formula; functional; result
BaGeF₆(11-20)/SrO(100) junction; ML-r²SCAN+rVV10 with HSE06 band edges; valence-band edge of BaGeF₆ above that of SrO -5.06 eV
MoO₃(100)/AgAlTe₂(101) junction; ML-r²SCAN+rVV10 with HSE06 band edges; valence-band edge of MoO₃ above that of AgAlTe₂ -2.76 eV